Estimated by a model fitted to DFT

[ML-predicted r2SCAN+rVV10] film of orthorhombic Pd7Se4(100) on orthorhombic perovskite sodium magnesium fluoride (010) (remark: this method failed a lab check: work of separation): work of separation = 0.48 J/m²
[ML-predicted r2SCAN+rVV10] film of face-centered cubic actinium(111) on hexagonal NbAu2(10-10): work of separation = 2.9 J/m²
[ML-predicted r2SCAN+rVV10] film of orthorhombic yttrium chromite (110) on orthorhombic yttrium orthoaluminate (110): work of separation = 4.52 J/m²
[ML-predicted r2SCAN+rVV10] film of tetragonal MnIr(112) on cubic Laves phase HfMo2(110): work of separation = 5 J/m²
[ML-predicted r2SCAN+rVV10] film of cubic hafnium dodecaboride (110) on L12 NbRh3(110): work of separation = 5.12 J/m²
[ML-predicted r2SCAN+rVV10] film of orthorhombic titanium monosilicide (210) on hexagonal rhenium(0001): work of separation = 4.4 J/m²
[ML-predicted r2SCAN+rVV10] film of tetragonal CdZnTe2(112) [zincblende (110)] on orthorhombic zinc orthostannate (010) [spinel (110)]: work of separation = 1.21 J/m²
[ML-predicted r2SCAN+rVV10] film of rhombohedral nickel carbide (10-14) on monoclinic hafnium triselenide (001) (remark: this method failed a lab check: work of separation): work of separation = 1.85 J/m²
[ML-predicted r2SCAN+rVV10] Pm-3m LiTl(110) on Pmn21 AgCd2GaS4(100) (remark: this method failed a lab check: work of separation): work of separation = 1 J/m²
[ML-predicted r2SCAN+rVV10] film of hcp erbium(0001) on rhombohedral RbLuS2(0001) (remark: this method failed a lab check: work of separation): work of separation = 0.27 J/m²
[ML-predicted r2SCAN+rVV10] film of tetragonal molybdenum dioxide (100) on B2 thorium monotelluride (110): work of separation = 2.18 J/m²
[ML-predicted r2SCAN+rVV10] palladium(111)/lithium metasilicate (100) (lithium metasilicate structure) (remark: this method failed a lab check: a work of adhesion's change between two substrates): work of separation = 0.65 J/m²
[ML-predicted r2SCAN+rVV10] film of tetragonal nickel fluoride (100) on rhombohedral RbNdO2(10-14): work of separation = 0.69 J/m²
[ML-predicted r2SCAN+rVV10] P63/mmc NiSb(10-10) on Fm-3m RbBr(100) (remark: this method failed a lab check: work of separation): work of separation = 0.22 J/m²
[ML-predicted r2SCAN+rVV10] film of hexagonal molybdenum monocarbide (10-10) on orthorhombic BaCu2S2(001) (remark: this method failed a lab check: work of separation): work of separation = 2.02 J/m²
[ML-predicted r2SCAN+rVV10] film of hexagonal thulium(0001) on tetragonal gold(I) iodide (001) (remark: this method failed a lab check: work of separation): work of separation = 1.82 J/m²
[ML-predicted r2SCAN+rVV10] film of orthorhombic antiperovskite Ba3GeO(010) on tetragonal copper cadmium tin sulfide (001): work of separation = 1.23 J/m²
[ML-predicted r2SCAN+rVV10] film of pyrite-type palladium diantimonide (100) on orthorhombic AuSn4(010): work of separation = 0.88 J/m²
[ML-predicted r2SCAN+rVV10] film of cubic cobalt chromite (110) on orthorhombic SrN6(011): work of separation = 1.19 J/m²
[ML-predicted r2SCAN+rVV10] film of delafossite PtCoO2(01-12) on orthorhombic strontium pyroniobate (010) (remark: this method failed a lab check: work of separation): work of separation = 0.81 J/m²
[ML-predicted r2SCAN+rVV10] film of tetragonal Ta3B2(111) on monoclinic tantalum diarsenide (20-1): work of separation = 3.77 J/m²
[ML-predicted r2SCAN+rVV10] film of hexagonal magnesium diboride (10-11) on cubic LaZn(110): work of separation = 2.21 J/m²
[ML-predicted r2SCAN+rVV10] Fm-3m HoS(100) on P6/mmm NbB2(11-20): work of separation = 2.05 J/m²
[ML-predicted r2SCAN+rVV10] nickel monoaluminide (110)/Al-ended vanadium aluminum carbide (0001) (211 MAX structure) (remark: this method has passed no lab check, and failed one on pairs that react): work of separation = 3.09 J/m²